La3YSb4 (Cmmm) was studied in ML-r²SCAN+rVV10, where its ΔEf equals -1.47 eV atom⁻¹.